Machine-learning estimates, not calculations

compound	space group	case	theory	remark	result
SnO2	P42/mnm	+3 state of Fe atom at an interstitial site, rutile	surrogate HSE06	-	long-range migration barrier 0.52 eV
Hf0.5Zr0.5O2 in hafnia's polar orthorhombic form, with Hf and Zr in alternate (001) planes	-	single O interstitial immediately neighbouring one Fe atom in an interstitial position	ML-predicted HSE06	shallow levels aren't counted	transition level below conduction band (+3/+2) 3.99 eV
HfSiO4	I41/amd	nearest-neighbor pair of interstitial cobalt and indium in place of one hafnium atom	surrogate HSE06	shallow levels aren't counted	transition level above valence band (-1/-2) 6.32 eV
baddeleyite (ZrO2)	-	complex of Ga on the Zr site and Re in place of one Zr atom	ML-HSE06	-	binding energy of the 0 complex 0.37 eV
polar orthorhombic HfO2	-	tantalum on the hafnium site paired with titanium replacing a hafnium atom	ML-predicted HSE06	-	binding energy of the neutral pair 1.26 eV
In2O3	Ia-3	interstitial Zr atom carrying total charge +2, bixbyite	ML-estimated r2SCAN	-	migration energy 1.87 eV
silicon	-	-1 state of substitutional Pd on the Si sublattice diffusing with a Si vacancy	surrogate r2SCAN	-	long-range migration barrier 1.15 eV
hexagonal GaN	-	Y in place of one Ga atom beside P on the Ga site	estimated HSE06	-	binding energy (positive if they attract) (P_Ga(0) + Y_Ga(0) → P_Ga–Y_Ga(0)) 0.54 eV
wurtzite ZnO	-	Ru_int in charge state +4	ML-estimated HSE06	-	migration barrier 1.63 eV
4H-SiC	-	Te_Si-Zn_C pair	ML-predicted HSE06	-	binding energy of the pair in charge state 0 2.82 eV
beta-Si3N4	P63/m	As_N-Mg_Si pair	ML-HSE06	-	binding energy with pair and constituents neutral 3.15 eV
diamond (C)	-	As_C-In_C pair	ML-estimated HSE06	shallow levels aren't counted	energy of the +2/+1 transition below the conduction band bottom 4.79 eV
zinc-blende ZnS	-	complex of Re on the Zn site and a vacant S site	ML-HSE06	-	equilibrium binding energy at mid-gap 0.68 eV
zinc-blende GaSb	-	Ba_Ga substitutional defect as a nearest neighbour of Ca on the Ga sublattice	ML-predicted HSE06	-	neutral-state association energy 0.08 eV
α-quartz SiO2	-	Zr-on-Si substitution immediately neighbouring interstitial Cr	ML-predicted HSE06	shallow levels aren't counted	transition level above valence band (+2/+1) 2.41 eV
beta-Ga2O3	C2/m	nearest-neighbor pair of an O atom at an interstitial site and Zn substituting for Ga	ML-predicted HSE06	-	binding energy (positive if they attract) (Zn_Ga(0) + O_i(+1) → Zn_Ga–O_i(+1)) 0.64 eV